Machine-learning estimates, not calculations

{"formula": "Co(10-10) [P63/mmc] grown on Co2MnSi(111) [Fm-3m]", "xc": "surrogate r2SCAN+rVV10", "separation work [J m⁻²]": 4.5}
{"formula": "Li(110)/Mo-terminated A15-type Mo3Si(001)", "xc": "surrogate r2SCAN+rVV10", "remark": "this method has passed no lab check, and failed one on pairs that react", "ideal work of separation (W_sep) [J m⁻²]": 2.1}
{"formula": "Ir(111) [Fm-3m] grown on Ni3Si(110) [Pm-3m]", "xc": "surrogate r2SCAN+rVV10", "separation work [J m⁻²]": 5}
{"formula": "V2AlC(10-10) [P63/mmc] grown on Ta2O5(110) [C2/c]", "xc": "surrogate r2SCAN+rVV10", "remark": "this method failed a lab check: work of separation", "separation work [J m⁻²]": 1.4}
{"formula": "Fd-3m LaPt2(111) on P4/mmm CuAu(101)", "xc": "surrogate r2SCAN+rVV10", "separation work [J m⁻²]": 2.7}
{"formula": "I41/amd GdVO4(110) on F-43m BeSe(100)", "xc": "surrogate r2SCAN+rVV10", "separation work [J m⁻²]": 1}
{"formula": "CoSi(100) [P213] grown on Ba3TiS5(001) [I4/mcm]", "xc": "surrogate r2SCAN+rVV10", "remark": "this method failed a lab check: work of separation", "separation work [J m⁻²]": 1}
{"formula": "MoSi2(001) [I4/mmm] grown on Pb(111) [Fm-3m]", "xc": "surrogate r2SCAN+rVV10", "separation work [J m⁻²]": 1.5}
{"formula": "BaS3(101) [P-421m] grown on Mg3Sb2(10-11) [P-3m1]", "xc": "surrogate r2SCAN+rVV10", "separation work [J m⁻²]": 0.6}
{"formula": "Li3Sb(110) [Fm-3m] grown on ZrO2(110) [Fm-3m]", "xc": "surrogate r2SCAN+rVV10", "separation work [J m⁻²]": 1.6}
{"formula": "P63/mmc C(0001) on Fm-3m NaF(100)", "xc": "surrogate r2SCAN+rVV10", "remark": "this method failed a lab check: work of separation", "separation work [J m⁻²]": 0.3}
{"formula": "TaSi2(10-11) [P6422] grown on Ti6Ge5(110) [Ibam]", "xc": "surrogate r2SCAN+rVV10", "separation work [J m⁻²]": 3.3}